Sc₂C (01-11)/PbBrF (001) stack; ML-r²SCAN+rVV10 (remark: this method failed a lab check); ideal work of separation (W_sep): 0.98 J m-2
Ti₂AlC (0001)/Si (100) stack, coincidence cell 4; ML-r²SCAN+rVV10 (remark: this method failed a lab check); ideal work of separation (W_sep): 3.84 J m-2
Na (110)/ErMg (111) stack; ML-r²SCAN+rVV10 (remark: this method failed a lab check); ideal work of separation (W_sep): 1.01 J m-2
Hf₂S (10-12)/ZnIn₂Te₄ (100) stack; ML-r²SCAN+rVV10 (remark: this method failed a lab check); ideal work of separation (W_sep): 1.99 J m-2
Nb₃Si₂ (100)/SrHfO₃ (001) stack; ML-r²SCAN+rVV10 (remark: this method failed a lab check); ideal work of separation (W_sep): 2.04 J m-2
InGaAs₂ (100) [zincblende (110)]/MgS (100) stack; ML-r²SCAN+rVV10 (remark: this method failed a lab check); ideal work of separation (W_sep): 0.34 J m-2
SrHfO₃ (010)/BaNb₂O₆ (010) stack; ML-r²SCAN+rVV10 (remark: this method failed a lab check); ideal work of separation (W_sep): 1.78 J m-2
P63/mmc InGaO3(11-20) on C2/m Sr2Ru3O10(110); ML-r²SCAN+rVV10 (remark: this method failed a lab check); ideal work of separation (W_sep): 1.36 J m-2
FeRh (111)/Lu₂O₃ (110) stack; ML-r²SCAN+rVV10 (remark: this method failed a lab check); ideal work of separation (W_sep): 2.03 J m-2
Cu₂SnTe₃ (101)/SnTe (111) stack; ML-r²SCAN+rVV10 (remark: this method failed a lab check); ideal work of separation (W_sep): 0.59 J m-2
Ba₃P₄ (110)/Ca₄Sb₂O (001) stack; ML-r²SCAN+rVV10 (remark: this method failed a lab check); ideal work of separation (W_sep): 0.62 J m-2
AlB2-type YSi₂ (10-10)/Ta₃S₂ (010) stack; ML-r²SCAN+rVV10 (remark: this method failed a lab check); ideal work of separation (W_sep): 0.50 J m-2